Surrogate-model predictions

formula & method & remark & work of separation per unit area [J m⁻²] \\
\hline
Sr$_{2}$Nb$_{5}$O$_{9}$ (001) (P4/mmm) on an IrAs$_{3}$ (100) (Im$\bar{3}$) substrate & estimated r2SCAN+rVV10 & this method failed a lab check: work of separation & 1.5 \\
V$_{6}$Si$_{5}$ (110) (Ibam) on a Sr$_{4}$As$_{2}$O (101) (I4/mmm) substrate & estimated r2SCAN+rVV10 & this method failed a lab check: work of separation & 1.68 \\
Ga (001) (Cmce) on a LaRh$_{2}$ (100) (Fd$\bar{3}$m) substrate & estimated r2SCAN+rVV10 & - & 3.21 \\
V$_{3}$B$_{4}$ (001) (Immm) on an Y$_{2}$BiO$_{2}$ (001) (I4/mmm) substrate & estimated r2SCAN+rVV10 & - & 2.52 \\